# Neural-network predictions for known or invented materials (not simulated directly)

[ML-DFT (r2SCAN)] Sr5Zn4In3Ag7Ge3 (P4/mmm): interband contribution to ε_2 at 5 eV = 4.33
[ML-DFT (r2SCAN)] Sc6Al3Pt5Au10 (C2/c): interband contribution to ε_2 at 5 eV = 8.5
[ML-DFT (r2SCAN)] UPdSb2 (P4/nmm): interband contribution to ε_2 at 5 eV = 8.8
[ML-DFT (r2SCAN)] YScPt4In2 (P-6m2): interband contribution to ε_2 at 5 eV = 7.92
[ML-r2SCAN+rVV10] LaRuGeO (P4/nmm): interband contribution to ε_2 at 5 eV = 6.21
[ML-DFT (r2SCAN)] CaCuIn (P63/mmc): interband contribution to ε_2 at 5 eV = 4.79
[ML-DFT (r2SCAN)] Y2Mg2CuAgAu2 (P-4m2): interband contribution to ε_2 at 5 eV = 6.15
[ML-DFT (r2SCAN)] ordered Hf1.5Ti0.5SnC (P3m1): interband contribution to ε_2 at 5 eV = 10.9